Neural-network predictions for possibly hypothetical materials

ML-r2SCAN+rVV10 with HSE06 band edges gives Cu(001) deposited on ScN(001) an electron barrier of -0.18 eV.

ML-r2SCAN+rVV10 with HSE06 band edges predicts that Pd(111) deposited on BaSO4(001) has an electron barrier of 4.71 eV.

ML-r2SCAN+rVV10 with HSE06 band edges gives W(110) deposited on MgWO4(010) an electron barrier of 0.48 eV.

ML-r2SCAN+rVV10 with HSE06 band edges gives Os(0001) deposited on SrO(110) an electron barrier of 1.88 eV.

ML-r2SCAN+rVV10 with HSE06 band edges gives Ag(111) deposited on BeO(10−10) an electron barrier of 5.25 eV.

ML-r2SCAN+rVV10 with HSE06 band edges predicts that Sb(0001) on ZrO2-ended BaZrO3(001) (cubic perovskite structure) has an electron barrier of 2.67 eV.

ML-r2SCAN+rVV10 with HSE06 band edges predicts that Cd(0001) deposited on YAlO3(001) has an electron barrier of 3.31 eV.

ML-r2SCAN+rVV10 with HSE06 band edges predicts that Pb(111) deposited on PbWO4(101) has an electron barrier of 1.77 eV.

ML-r2SCAN+rVV10 with HSE06 band edges predicts that RuAl(110) deposited on CaF2(111) has an electron barrier of 3.60 eV.

ML-r2SCAN+rVV10 with HSE06 band edges gives Pt3Sn(111) on HfO2(100) (polar orthorhombic hafnia structure) an electron barrier of 2.35 eV.

ML-r2SCAN+rVV10 with HSE06 band edges gives CuAu(101) deposited on WO3(−101) an electron barrier of 0.06 eV.

ML-r2SCAN+rVV10 with HSE06 band edges gives Rh(111) deposited on Ta3N5(110) an electron barrier of 0.74 eV.

ML-r2SCAN+rVV10 with HSE06 band edges predicts that Sn(100) deposited on BaWO4(101) has an electron barrier of 2.75 eV.

ML-r2SCAN+rVV10 with HSE06 band edges predicts that RuAl(110) deposited on MgF2(110) has an electron barrier of 2.86 eV.

ML-r2SCAN+rVV10 with HSE06 band edges predicts that Pt3Sn(111) deposited on MgCO3(10−14) has an electron barrier of 3.33 eV.

ML-r2SCAN+rVV10 with HSE06 band edges predicts that Mo(110) deposited on PbO(001) has an electron barrier of 0.60 eV.

ML-r2SCAN+rVV10 with HSE06 band edges gives CoAl(110) deposited on quartz-structured SiO2(0001) an electron barrier of 2.91 eV.

ML-r2SCAN+rVV10 with HSE06 band edges predicts that Pd(001) deposited on polar orthorhombic hafnia-structured HfO2(210) has an electron barrier of 3.30 eV.

ML-r2SCAN+rVV10 with HSE06 band edges gives Co(0001) on BaO(001) (rock salt structure) an electron barrier of 1.30 eV.

ML-r2SCAN+rVV10 with HSE06 band edges predicts that Cu3Au(111) deposited on YVO4(100) has an electron barrier of 0.42 eV.

ML-r2SCAN+rVV10 with HSE06 band edges gives Os(0001) deposited on ScPO4(100) an electron barrier of 2.40 eV.

ML-r2SCAN+rVV10 with HSE06 band edges gives Sn(100) deposited on YF3(010) an electron barrier of 3.74 eV.

ML-r2SCAN+rVV10 with HSE06 band edges gives Ag(111) deposited on CaWO4(001) an electron barrier of 1.13 eV.

ML-r2SCAN+rVV10 with HSE06 band edges gives Rh(001) deposited on Li2O(110) an electron barrier of 3.74 eV.